Approximate values from a learned model for materials that may not exist (not calculations).

According to ML-HSE06 + SOC, the junction between In$_x$Ga$_{1-x}$As (x = 0.375) and InP$_{1-x}$Sb$_x$ (x = 0.3125) on GaSb(001) (remark: this method failed a lab check) has a ΔE$_v$ (In$_{0.375}$Ga$_{0.625}$As relative to InP$_{0.6875}$Sb$_{0.3125}$) of 0.10 eV. At the ML-r2SCAN+rVV10 level, a TlSn$_2$Br$_5$(011) slab [P2$_1$/c, monoclinic] shows a γ$_{surf}$ of 0.22 J/m2. According to ML-r2SCAN+rVV10 with HSE06 band edges, cubic BP(111)B covered by tetragonal ZnSnAs$_2$(110) has a ΔE$_v$ (ZnSnAs$_2$ relative to BP) of 0.19 eV. At the ML-r2SCAN+rVV10 with HSE06 band edges level, C2/m Zn2V2O7(021) on Fm-3m BaF2(110) shows a ΔE$_v$ (Zn$_2$V$_2$O$_7$ relative to BaF$_2$) of 1.45 eV. According to ML-r2SCAN, a CaGdPt$_4$(210) slab [F$\bar{4}$3m, cubic] has a γ$_{surf}$ of 1.56 J/m2. At the ML-r2SCAN level, Ta$_3$Ir$_7$ [P4/nbm, tetragonal] shows an estimated bandgap energy of 0.00 eV. At the ML-r2SCAN+U level, CaPuF$_5$ [C2/c, monoclinic] (calculated at 300 K) shows a lattice thermal conductivity κ$_{pure}$ of isotopically pure material of 1.93 W m⁻¹ K⁻¹. According to ML-HSE06 + SOC, the junction between Al$_x$Ga$_{1-x}$As (x = 0.3125) and Al$_{0.25}$Ga$_{0.75}$As$_{0.4375}$P$_{0.5625}$ on GaAs(001) (remark: this method failed a lab check) has a ΔE$_c$ (Al$_{0.25}$Ga$_{0.75}$As$_{0.4375}$P$_{0.5625}$ relative to Al$_{0.3125}$Ga$_{0.6875}$As) of -0.05 eV. At the ML-HSE06 + SOC level, the junction between In$_x$Ga$_{1-x}$As (x = 0.6875) and Cd$_x$Mg$_{1-x}$S (x = 0.6875) on InP(001) (remark: this method failed a lab check) shows a ΔE$_c$ (Cd$_{0.6875}$Mg$_{0.3125}$S relative to In$_{0.6875}$Ga$_{0.3125}$As) of 0.50 eV. According to ML-HSE06, glassy Si$_{0.31}$As$_{0.25}$Te$_{0.44}$ (remark: a learned potential made the glass) has an estimated E$_g$ (without band tails) of 1.69 eV. At the ML-r2SCAN level, the (111) surface of Re6Ag2Pb6O23 [Fd-3m] shows a γ$_{surf}$ of 0.73 J/m2. At the ML-r2SCAN level, glassy Si$_{0.54}$Al$_{0.43}$Sc$_{0.03}$O$_{1.77}$ (remark: a learned potential made the glass) shows an estimated band gap including tail states of 4.50 eV. At the ML-r2SCAN+rVV10 level, R-3c AlF3(01-12) on P21/c Ba3As14(010) (remark: this method failed a lab check) shows an ideal work of separation (W$_{sep}$) of 0.59 J/m2. According to ML-r2SCAN, Hf6Mg2ZnO15 [P-3m1] has a high-frequency dielectric constant ε$_∞$ (r2SCAN) of 4.20. At the ML-HSE06 + SOC level, GaAs/In0.375Ga0.625As0.25P0.75 on Ge(110) (remark: this method failed a lab check) shows a ΔE$_v$ (GaAs relative to In$_{0.375}$Ga$_{0.625}$As$_{0.25}$P$_{0.75}$) of 0.30 eV. At the ML-r2SCAN level, Ca3DyAl10Cu11 [P212121] (remark: 4f levels left out) shows an estimated bandgap energy of 0.00 eV.